ML-r2SCAN+U shifted to the HSE06 gap gives LiMgCoF6 (space group P21/c) an estimated absorption onset energy minus bandgap of 0.04 eV.

ML-r2SCAN+rVV10 shifted to the HSE06 gap gives SrCu2GeS4 (space group Pbca) an estimated absorption onset energy minus bandgap of 0.13 eV.